Rough figures, taken from calculations and perturbed at random.

If approximate HSE is used for diffusion of interstitial carbon in hexagonal La2O3 (P-3m1, 4+ charge state) (remark: The lowest form's or the saddle's largest moves, in the smaller cell and then in HSE06, add up to over 0.8 Å, so HSE06's value is less sure), the resulting (0 0 1) in-plane migration barrier is about 1.61 eV.
The (+7/+5) CTL above the VBM that approximate PBE0 assigns to C on O's site next to Ge on Ga's site in beta-Ga2O3 (C2/m) (remark: the host may rearrange around C_O–Ge_Ga(+7); C_O–Ge_Ga(+7) may not be converged; C_O–Ge_Ga(+5) may not be converged; the host may rearrange around C_O–Ge_Ga(+5)) is 1.85 eV.
Next is monolayer MoSe2 stacked on monolayer HfNBr (remark: this method failed a lab check: barrier for holes), where approximate r2SCAN+rVV10 with HSE06 band edges puts the ΔE_v (HfNBr relative to MoSe2) at about -1.3 eV.
The complex binding energy for p-type limit, E_F = E_v (> 0 is attractive) obtained with approximate HSE for a substitutional aluminum atom next to a substitutional antimony atom in diamond cubic Si (Fd-3m) is about 0.46 eV.
Approximate HSE predicts the ΔE_v (In0.5Al0.5P relative to In0.5Ga0.5P) for the interface of In0.5Al0.5P on In0.5Ga0.5P(001) to be -0.3 eV.
Applied to Nb on Ti's site next to a vacancy of O in rutile TiO2 (P42/mnm) (remark: sensitive to the host's soft mode; Nb_Ti–v_O(+3) may not be converged), approximate HSE gives the (+3/0) CTL above the VBM as about 3.68 eV.
Q: What is the approximate HSE partitioning energy (bulk Si0.5Ge0.5 minus bulk Si) for substitutional C on Ge or Si sites at the Si0.5Ge0.5/Si(001) interface (incorporated dose: 1.69x10^14 at/cm2) (remark: the alloy is an ordered stand-in)? A: 0.2 eV.
The (+1/0) CTL above the VBM for a chlorine dopant on a sulfur site next to a chlorine dopant on a sulfur site in tungstenite (WS2) (P63/mmc), according to approximate HSE, is about 1.20 eV.
For the (0/-3) CTL below the CBM for a nitrogen dopant on an oxygen site next to a lanthanum vacancy defect in hexagonal La2O3 (P-3m1) (remark: the host may rearrange around N_O–v_La(0)), the approximate HSE value is 2.9 eV.
Going by approximate HSE, the complex binding energy for neutral pair from neutral constituents (> 0 is attractive) for a chlorine dopant on a sulfur site next to a tantalum dopant on a molybdenum site in 2H-MoS2 (P63/mmc) should be 1.7 eV.
As for a fluorine dopant on a nitrogen site next to a manganese dopant on a gallium site in wurtzite GaN (P63mc), the complex binding energy for F_N (q = +2) + Mn_Ga (q = -1) -> (F_N–Mn_Ga) (q = +1) (> 0 is attractive) with approximate HSE comes out at 1.66 eV.
At the approximate r²SCAN level, the E_rel (replacing Ga, GaN atomic layer 3, ref. main interface site) for Fe incorporated on Al or Ga sites at the Al0.25Ga0.75N/GaN(0001) heterojunction interface (incorporated dose: 2.85x10^14 at/cm2) is -0.02 eV.
If approximate r2SCAN with HSE06 band edges is used for an Au5Sn contact to c-BN (001) (remark: this method failed its lab check), the resulting n-type barrier height is about 4.27 eV.
[approximate r2SCAN (VASP, relaxed)] The bulk-to-site segregation energy for S substituting for Ge in plane 3 (site 3, 3 Ge and 1 Si neighbors) at the a-Ti0.33(Si,Ge)0.67/Si0.5Ge0.5 interface, sample 4 is -0.8 eV.
[approximate r²SCAN] The (+1/0) CTL above the VBM for a magnesium dopant on an indium site next to a zirconium dopant on an indium site in bixbyite In2O3 is about 0.10 eV.
